Learned estimates of DFT results for materials that may not exist (not first-principles results)

## W3Mo in #221, (111) surface
ML-r2SCAN meta-GGA results
work function: 4.62 eV

## Be2Mn in #194, (10-10) surface
ML-r2SCAN meta-GGA results
work function: 4.50 eV

## Pd7Ca3Si4 in #12, (001) surface
ML-r2SCAN meta-GGA results
work function: 3.18 eV

## RuZrB2 in #62, (101) surface
ML-r2SCAN meta-GGA results
work function: 3.10 eV

## Ti5Al5Si6 in Fmmm, (001) surface
ML-DFT-LDA results
work function: 4.41 eV

## Ti4Ru in C2/m, (110) surface
ML-r2SCAN meta-GGA results
work function: 3.58 eV

## Zr2Te3 in #167, (11-20) surface
ML-r2SCAN+rVV10 results
work function: 4.43 eV

## Sc5Se5S3 in #4, (001) surface
ML-r2SCAN+rVV10 results
work function: 5.55 eV